Learned estimates of DFT results for known or invented materials (not first-principles results).

Calculations on monolayer WSSe (Se side down)/CoSi2(110) with ML-r²SCAN+rVV10 yield an ideal work of separation (unrelaxed) of 0.45 J/m2.
Calculations on monolayer h-BN/Fe(110) with ML-r²SCAN+rVV10 yield an ideal work of separation (unrelaxed) of 1.15 J/m2.
Calculations on monolayer antimonene/Sn(100) with ML-r²SCAN+rVV10 yield an ideal work of separation (unrelaxed) of 0.44 J/m2.
With ML-r²SCAN+rVV10, we obtain for monolayer SnO/Pd(110) an ideal work of separation (unrelaxed) of 2.58 J/m2.
Calculations on monolayer MoSe2 on Zn(10-10) with ML-r²SCAN+rVV10 yield an ideal work of separation (unrelaxed) of 0.43 J/m2.
With ML-r²SCAN+rVV10, we obtain for monolayer SnSe2 on Sb(01-12) an ideal work of separation (unrelaxed) of 0.38 J/m2.
Calculations on monolayer WS2/NbS2 with ML-r²SCAN+rVV10 yield an ideal work of separation (unrelaxed) of 0.32 J/m2.
With ML-r²SCAN+rVV10, we obtain for monolayer InSe/Ti(10-11) an ideal work of separation (unrelaxed) of 5.21 J/m2.